Estimated by a model fitted to DFT

Within ML-estimated HSE06, phosphorus at a nitrogen site next to substitutional scandium on the boron sublattice in cubic BN is found to have a neutral complex dissociation energy of -0.77 eV.
Within surrogate HSE06, a Mn atom at an interstitial site next to a Mn_i interstitial in litharge-type SnO is found to have an energy released by the reaction Mn_i(+1) + Mn_i(+1) → Mn_i–Mn_i(+2) of 0.66 eV.
An extra, interstitial iron atom beside boron at an indium site in bixbyite In2O3 in Ia-3 was studied in ML-predicted HSE06 (remark: shallow levels aren't counted), where its ε(+3/+2) − E_V equals 0.99 eV.
A nearest-neighbor pair of substitutional gallium on the magnesium sublattice and chlorine substituting for oxygen in MgO in Fm-3m was studied in ML-estimated HSE06, where its binding energy (positive if they attract) (between neutral defects) equals 2.12 eV.
Within estimated r2SCAN, S on Ta moving with a neighbouring V_Ta in TaN in P-6m2 (WC-type) is found to have a migration barrier of 4.12 eV.
The Ga_N substitutional defect paired with the S-on-N substitution at nearest-neighbour distance in β-Si3N4 in P63/m was studied in estimated HSE06, where its binding energy (positive if they attract) (Ga_N(+2) + S_N(+1) → Ga_N–S_N(+3)) equals -0.55 eV.
Na at a site normally held by Al directly beside one Cu atom in an interstitial position in α-Al2O3 was studied in ML-predicted HSE06, where its complex binding energy for total charge +3 equals 1.18 eV.
Li at a site normally held by La adjacent to one Cu atom in place of a host La atom in A-type La2O3 was studied in ML-predicted HSE06 (remark: shallow levels aren't counted), where its 0/-2 charge-state transition energy above the VBM equals 1.51 eV.
A nearest-neighbor pair of Ti in place of one Hf atom and B in place of one Zr atom in HfZrO4 in Pc (an ordered alloy) was studied in ML-estimated HSE06 (remark: shallow levels aren't counted), where its -3/-4 charge-state transition energy above the VBM equals 5.56 eV.
Within ML-estimated HSE06, the Ba_Al-Zn_Al complex in wurtzite AlN in P63mc is found to have a E_B (neutral) of 1.02 eV.
Ru occupying one C site adjacent to a single C interstitial in cubic diamond (C) was studied in surrogate HSE06 (remark: shallow levels aren't counted), where its position of the +1/0 level above the VBM equals 2.4 eV.
The oxygen vacancy paired with interstitial lithium in monoclinic ZrO2 in P21/c was studied in ML-estimated HSE06, where its binding energy (positive if they attract) (Fermi level at mid-gap) equals -0.11 eV.
Substitutional Nb on the Ga sublattice paired with a Sr atom occupying an In site in InGaZnO4 in P2/m (an ordered alloy) was studied in estimated HSE06, where its binding energy evaluated at the valence band's top equals 0.02 eV.
P substituting for O next to a V_O vacancy in cuprite Cu2O was studied in ML-predicted HSE06, where its binding energy when E_F lies at the conduction band's bottom equals 0.2 eV.
Within surrogate HSE06, a nearest-neighbor pair of Te replacing an O atom and substitutional La on the Ti sublattice in rutile TiO2 is found to have a binding energy (positive if they attract) (between neutral defects) of 0.99 eV.
Ti_int with charge +2 in Si (diamond-cubic) was studied in ML-r2SCAN, where its hopping barrier for long-range diffusion equals 1.48 eV.
Vacancy-mediated gallium diffusion in Nb in Im-3m (bcc, on Nb's site, paired with a vacancy of Nb) was studied in ML-predicted r2SCAN, where its activation energy for migration equals 1 eV.
Si in interstitial configuration [+2] in HfO2 (polar orthorhombic) was studied in estimated r2SCAN, where its migration barrier equals 1.71 eV.
Within ML-estimated HSE06, Sc on Si's site next to Zn on C's site in 4H-SiC in P63mc is found to have a binding energy with pair and constituents neutral of 1.48 eV.
Within surrogate HSE06, Te on the As sublattice paired with a single Mg atom replacing B at nearest-neighbour distance in zinc-blende BAs is found to have a complex binding energy for total charge 0 of 0.67 eV.
Within ML-estimated HSE06, the nearest-neighbour pair of one Cr atom in an interstitial position and B substituting for Ga in β-Ga2O3 in C2/m is found to have a stabilization energy of the pair in B_Ga(0) + Cr_i(0) → B_Ga–Cr_i(0) of 0.77 eV.
Within ML-predicted HSE06, B on the In sublattice and P substituting for In side by side in ZB InP is found to have a binding energy evaluated at the valence band's top of 0.02 eV.
Within ML-r2SCAN, W in interstitial configuration [+3] in Y2O3 (bixbyite) is found to have an energy barrier for diffusion (excluding formation) of 2.13 eV.
Within estimated HSE06, C substituting for N neighboring an interstitial vanadium atom in sinoite (Si2N2O) (remark: shallow levels aren't counted) is found to have a transition level above valence band (-1/-2) of 6.15 eV.